Estimates, from a fitted model

# ML-estimated band gap [eV]
Li<sub>1.6</sub>SrAg<sub>0.4</sub>SiS<sub>4</sub> (space group R3c) = 3.61
SnNF = 2.63
Na<sub>0.05</sub>Cs<sub>2.95</sub>Sb (space group Fm-3m) = 1.33
Li<sub>4</sub>Si<sub>5</sub>O<sub>12</sub> = 8.05
Cs<sub>3</sub>Bi<sub>3</sub>Se<sub>16</sub>As<sub>4</sub> = 1.16
CuFeS<sub>1.5</sub>O<sub>0.5</sub> = 0.59
LaTmTe<sub>3</sub> (space group Pnma) = 0.74
Hf0.5Zr0.5AlAsO2 = 1.43
CdPd<sub>2</sub>Se<sub>3</sub> = 0.72
SrHg<sub>2</sub>Sb<sub>2</sub> = 0.13
Ba<sub>2</sub>PrMnO<sub>6</sub> = 1.84
NiSe<sub>0.18</sub>S<sub>1.82</sub> = 0.41
Ca<sub>6</sub>ZnSi<sub>3</sub>S<sub>13</sub> = 3.68
EuNi<sub>2</sub>Cu<sub>3</sub>Pb<sub>2</sub>O<sub>8</sub> = 1.13
SmSnS<sub>3</sub> = 1.29
As<sub>2</sub>H<sub>18</sub>SiC<sub>6</sub>Cl<sub>4</sub> (space group P2<sub>1</sub>/c) = 4.82